Properties predicted by machine learning for possibly hypothetical materials:

compound & symmetry & system & method & remark & result \\
\hline
HfNiP$_{2}$ & P4/nmm & - & ML-DFT-r2SCAN & - & bulk modulus B 165 GPa \\
TlAlO$_{3}$ & C2/c & (111) facet & ML-DFT-r2SCAN & - & VBM depth below vacuum 6.72 eV \\
Au (110)/1L MoSSe (S side down) contact & - & - & ML-r2SCAN+rVV10 with HSE06 band edges & this method failed a lab check & Schottky barrier Φ$_{n}$ 0.38 eV \\
Zn$_{3}$Ga$_{2}$IrRh & P$\bar{4}$2m & - & ML-DFT-r2SCAN & - & plasma frequency ω$_{p}$ 5.19 eV \\
LaScO$_{3}$/Ba$_{0.5}$Sr$_{0.5}$Zr$_{0.25}$Hf$_{0.75}$O$_{3}$ heterostructure (substrate: BiGa$_{0.75}$In$_{0.25}$O$_{3}$(001)) & - & - & an ML model of a dielectric-dependent hybrid + SOC & this method failed a lab check & VBM of LaScO$_{3}$ relative to Ba$_{0.5}$Sr$_{0.5}$Zr$_{0.25}$Hf$_{0.75}$O$_{3}$ 0.51 eV \\
K$_{2}$OsO$_{4}$ & P$\bar{6}$2m & - & ML-GW (G0W0 from HSE06) & - & estimated energy band gap 3.62 eV \\
wurtz-stannite Cu$_{2}$MgSiSe$_{4}$ & - & (210) facet & ML-DFT-r2SCAN & - & fluorine adsorption energy calculated with the r²SCAN functional -0.51 eV \\
Ag$_{3}$TaO$_{4}$ & C2/c & - & ML-DFT-r2SCAN & - & CBM effective mass 0.81 m_e \\
Mo$_{2}$N (100) on cubic C (110) & - & - & ML-r2SCAN+rVV10 & this method failed a lab check & W$_{sep}$ 4.26 J m-2 \\
Ag$_{6}$InO$_{8}$(NO$_{3}$) & Fmm2 & - & ML-r2SCAN+U & - & plasma frequency ω$_{p}$ 1.64 eV \\
RhPd$_{2}$Bi$_{2}$ & P2$_{1}$/m & (11$\bar{2}$) facet & ML-r2SCAN+rVV10 & - & surface energy per unit area 1.01 J m-2 \\
SrTiN$_{2}$ & P4/nmm & - & ML-DFT-r2SCAN & - & static relative permittivity 25.4 \\
Mg$_{2}$Mn$_{3}$Se$_{8}$ & P4$_{3}$32 & - & ML-DFT-HSE06 & - & estimated energy band gap 0.33 eV \\
Mn$_{3}$Cr$_{4}$CoAs$_{7}$ & Imm2 & (010) facet & ML-DFT-r2SCAN & - & WF 4.70 eV \\
SrBi$_{2}$NiSe$_{5}$ & P2$_{1}$/m & (10$\bar{1}$) facet & ML-DFT-r2SCAN & - & surface energy per unit area 0.32 J m-2 \\
Ra$_{2}$LaNbO$_{6}$ & R3 & - & ML-DFT-HSE06 & - & ΔH$_{f}$ -3.03 eV/atom \\
Na$_{3}$Li$_{3}$In$_{3}$Sn$_{6}$P$_{19}$ & I$\bar{4}$ & - & ML-DFT-r2SCAN & - & static relative permittivity 17.0 \\
InP & F$\bar{4}$3m & Si substitutional on P & an ML model of the study of a defect (r2SCAN+rVV10, against HSE06's band edges) & further charges may be stable & defect formation energy E$_{f}$ (E$_{F}$ at midgap, most favorable chemical potentials) 1.01 eV \\
amorphous As26Mg12Se62 & - & - & an ML model of a learned potential & - & ρ 4.11 g cm⁻³ \\
Ba$_{2}$Sr$_{3}$Al$_{9}$ & R$\bar{3}$m & - & ML-DFT-r2SCAN & - & plasma frequency ω$_{p}$ 2.90 eV \\
amorphous Si:H (45 at.% H, 2.182 g/cm3) & - & - & ML-DFT-r2SCAN & a learned potential made the glass & low-frequency dielectric constant 12.3 \\
amorphous InBaSnO$_{x}$ (In:Ba:Sn = 69:25:6) & - & - & ML-DFT-r2SCAN & a learned potential made the glass & low-frequency dielectric constant 15.1 \\
ScVF$_{4}$ & Cmcm & - & ML-DFT-r2SCAN & - & ΔH$_{f}$ -3.48 eV/atom \\
Zn0.4375Cd0.5625Se/In0.6875Al0.125Ga0.1875As0.1875P0.8125 on InP(001) & - & - & ML-HSE06 + SOC & this method failed a lab check & VBM of Zn$_{0.4375}$Cd$_{0.5625}$Se relative to In$_{0.6875}$Al$_{0.125}$Ga$_{0.1875}$As$_{0.1875}$P$_{0.8125}$ -0.47 eV \\